Within ML-r²SCAN shifted to the HSE06 gap, AuRuF6 (R-3) is found to have an ordinary index no at 589 nm (E ⊥ c) of 1.38.
Within ML-r²SCAN, Mn3Co2Ge5 (P212121) is found to have a Young modulus of 162 GPa.
Gd3Nb7O9 (P2_1/m, #11) was studied in ML-r²SCAN, where its ρ0 × λ equals 31.4 ×10⁻¹⁶ Ω m².
Within ML-r²SCAN+rVV10, Th5Cr10Os3Se8S4 (I4mm, #107) is found to have a maximum local magnetic moment of 3.01 μB.